Wherever a method is named below, the value is a machine-learned estimate of what it would give, not a calculation or measurement. Some random noise has been added.

Modelling Mg substituting for Y immediately neighbouring one Pt atom in an interstitial position in Y2O3 with surrogate HSE06, one finds that the pair binding energy (neutral charge states, negative if unbound) is about 5.15 eV.
Surrogate HSE06 puts the pairing energy (isolated neutral defects minus neutral pair, positive if bound) for the first-neighbour pair formed by the Fe interstitial and an extra Hf atom between lattice sites in GaN at 1.1 eV.
Here the association energy (energy released on pairing, with all species neutral) for Mo substituting for Hf adjacent to one Ni atom in place of a host Hf atom in polar orthorhombic HfO2 is given by surrogate HSE06 as 2.1 eV.
As for Mg substituting for Ge paired with an extra H atom between lattice sites at nearest-neighbour distance in GeO2 (P42/mnm), the defect binding energy (pair and separate parts all uncharged, positive means bound) with surrogate HSE06 comes out at 3.7 eV.
Surrogate HSE06 defect-pair binding energy for the 1NN complex of a single Ru interstitial with Co occupying one Sn site in litharge-type SnO (remark: all defects neutral): 0.8 eV.
